These calculated values have been blurred a little, so none is exact

| Compound | System | Theory | Remark | Fermi-level-dependent binding energy at mid-gap [eV] |
|---|---|---|---|---|
| baddeleyite-type HfO2 | complex of Ca replacing a Hf atom and a F interstitial | approximate HSE06 | Ca_Hf–F_i can rearrange into a lower defect; F_i can rearrange into a lower defect | 0.14 |